Surrogate-model predictions (not first-principles results).

Crystal & Space group & Case & Functional & Remark & (0/+) thermodynamic transition level above the valence band edge [eV] \\
\hline
Zn4V2O9 & P21, no. 4 & Cl_{O} & ML-hybrid DFT (HSE06) & further charges may be stable & 2.5 \\
NaSnB6 & Cmce, no. 64 & Ca_{Na} & ML-hybrid DFT (HSE06) & further charges may be stable & 2.2 \\
melilite-type Ba2MgGe2O7 & - & Sb_{Ge} & ML-hybrid DFT (HSE06) & further charges may be stable & 3.5 \\
ScAsO3 & Pnma & interstitial O & ML-hybrid DFT (HSE06) & further charges may be stable & 0.4 \\
BaYAgTe3 & Cmcm & Zr on Y's site & ML-r2SCAN+rVV10 with HSE06 band edges & further charges may be stable & 0.9 \\
AgInS2 & I-42d, no. 122 & Sr_{Ag} & ML-r2SCAN with HSE06 band edges & further charges may be stable & 1.4 \\
Au2O(TeO3)2 & Pba2, no. 32 & Au_{i} & ML-r2SCAN+rVV10 with HSE06 band edges & further charges may be stable & 2.2 \\
ZnSe & F-43m, no. 216 & Se_{Zn} & ML-DD-RSH-CAM & further charges may be stable & 1.0 \\